Machine-learning estimates, not calculations

Compound & Method & Remark & Result \\
\hline
Fd-3m LaNi2(100) on I4/mcm Zr2Ni(101) & surrogate r2SCAN+rVV10 & - & work of interfacial separation 3.22 J/m^2 \\
Fm-3m LaSb(100) on P-4m2 AlInAs2(100) [zincblende (110)] & surrogate r2SCAN+rVV10 & this method failed a lab check: work of separation & work of interfacial separation 0.7 J/m^2 \\
Na(110) with a Cr3C2(001) overlayer & surrogate r2SCAN+rVV10 & - & work of interfacial separation 1.25 J/m^2 \\
Ta(110) on a Si3N4(0001) (α-silicon nitride structure) substrate & surrogate r2SCAN+rVV10 & this method failed its lab check & work of separation (WoS) 3.18 J/m^2 \\